Predictions of a model fitted to DFT (not simulated directly).

crystal & symmetry & theory & result \\
\hline
Ru4Pd2Rh & Cmmm, orthorhombic & ML-r²SCAN & DOS at the Fermi level (SOC included) 0.9 per eV per atom \\
Ga2Ta8Ca & C2/m, monoclinic & ML-r²SCAN & cohesive energy (E_coh) 6.6 eV/atom \\
In2ScBiSe6 & P2_1/m, monoclinic & ML-r2SCAN+rVV10 & κ_min 0.41 W m⁻¹ K⁻¹ \\
GaV4N2 & Cmcm, orthorhombic & ML-r²SCAN & universal anisotropy index A^U 0.5 \\